These calculated values have been blurred a little, so none is exact

When the lanthanum-lutetium pair (La_Hf–Lu_Hf) in monoclinic HfO2 (space group P2_1/c, no. 14) is calculated with approximate HSE (remark: the host may rearrange around La_Hf–Lu_Hf(0)), the E(0/2-) - E_VBM is 1.21 eV.
We ran approximate HSE on the scandium-titanium pair (Sc_Al–Ti_Al) in 2H-AlN and found that its complex binding energy ((Sc_Al-Ti_Al)^{-} from Sc_Al^{0} + Ti_Al^{-}, positive if bound) is 0.36 eV.
When B on Si's site next to vanadium (V, which isn't a vacancy) on Si's site in 4H-SiC (space group P63mc) is calculated with approximate HSE, the complex binding energy ((B_Si-vanadium_Si)^{0} from B_Si^{-} + vanadium_Si^{+}, positive if bound) is 0.44 eV.